Machine-learning estimates, not calculations

When P6/mmm YGa2(0001) on Fd-3m LaRu2(111) is calculated with surrogate r2SCAN+rVV10, the work of separation is 2.81 J/m².